According to ML-r2SCAN+rVV10 with HSE06 band edges, a WC (11-20) (P-6m2) contact to Si3N4 (0001) (P6_3/m) (remark: this method failed a lab check) has a p-type Schottky barrier of 1.99 eV.